Task: estimate the ML-r2SCAN+U result for SrPdO₃ (101̄2) (P6₃/mmc) (from the bulk band edges).
Answer: electron affinity χ 4.43 eV

Task: estimate the ML-r2SCAN+rVV10 result for a hexagonal BaAgP(101̄2)/Sr₂SiSe₄(010) [Pnma] stack.
Answer: smallest cross-interface atomic separation 2.64 Å

Q: What does ML-r2SCAN give for CaB₂N₆ (Fmm2)?
A: The max. shear d coefficient is 12.5 pC/N.

Q: What does ML-r2SCAN give for Li₆ZnB₄O₁₀ (Immm)?
A: The estimated minimum vertical gap between the valence and conduction bands is 5.04 eV.

Task: estimate the ML-r2SCAN result for BiIn₂SbO₈ (Cmmm).
Answer: phonon free energy Fph(298 K) 37 meV/atom

Q: What does ML-r2SCAN give for Y₉ZrFe₄Ir₂Au₆ (Pmm2)?
A: The electronic density of states at the Fermi level N(EF) is 0.62 per eV per atom.

Q: What does ML-r2SCAN give for Ca2LaTaN4 (Pmn21)?
A: The hole Fröhlich coupling constant is 2.63.

Task: estimate the ML-PBEsol result for Y₃Ti₄Al₃Zn₁₃Si₅ (P1).
Answer: calculated density 5.75 g/cc

Task: estimate the ML-r2SCAN + spin-orbit coupling result for FeBi₂Te₆IrO₄ (C2/m).
Answer: SOC-induced spin-splitting parameter α (conduction band) 0.0000 eV Å

Task: estimate the ML-r2SCAN+rVV10 result for BaSrPdSi (R3m).
Answer: calculated density 4.27 g/cc

Task: estimate the ML-r2SCAN result for LaAgSe₂ (P2₁2₁2₁).
Answer: cohesive energy of the solid 4.46 eV/atom

Q: What does ML-r2SCAN+rVV10 give for Ti5GeSb2 (I4/mcm)?
A: The Young's modulus (Y) is 186 GPa.

Q: What does ML-r2SCAN+rVV10 give for Ba₂CaAs₂ (Cmc2₁)?
A: The hole DOS mass mdh is 1.65 m_0.

Q: What does ML-r2SCAN give for GaAu₃O₆ (C2/m)?
A: The h⁺ polaron binding energy is 72 meV.

Task: estimate the ML-r2SCAN result for AgAuCu₆ (P3̄m1).
Answer: hyperbolic window width 0.000 eV

Task: estimate the ML-r2SCAN + spin-orbit coupling result for S₂₈H₁₀Cl₁₀ (P1̄).
Answer: conduction-band spin splitting 0.0 meV

Q: What does ML-HSE06 give for Mg₂Zn₂Ta₂O₉ (P3̄c1)?
A: The estimated minimum vertical gap between the valence and conduction bands is 5.51 eV.

Task: estimate the ML-r2SCAN result for Hf3RhV2 (P4/mmm).
Answer: largest principal value of ωp 2.88 eV

Task: estimate the ML-r2SCAN result for wurtzite-stannite Cu₂ZnSiS₄ (300 K).
Answer: polycrystalline lattice thermal conductivity (100 nm grain size) 2.89 W/mK

Task: estimate the ML-r2SCAN+rVV10 shifted to the HSE06 gap result for C12H10MnN6O3 (P-1).
Answer: n(589 nm) 1.82

Task: estimate the ML-r2SCAN result for PdPtSn2 (P-3m1).
Answer: spectral reflectance R(λ) at 450 nm 56.5 %

Task: estimate the ML-HSE06 + spin-orbit coupling result for the Cd₀.₂₅Mg₀.₇₅S/In₀.₂₅Al₀.₃₁₂₅Ga₀.₄₃₇₅Sb heterojunction, (001) orientation, at the in-plane lattice constant of GaSb.
Answer: estimated energy gap of Cd₀.₂₅Mg₀.₇₅S 2.78 eV

Q: What does ML-r2SCAN give for PtNiSi (F4̄3m)?
A: The spectral reflectance R(λ) at 450 nm is 49.5 %.

Task: estimate the ML-r2SCAN result for Sr₄Ru₂O₉ (P321).
Answer: hole effective mass along c 22.3 m_0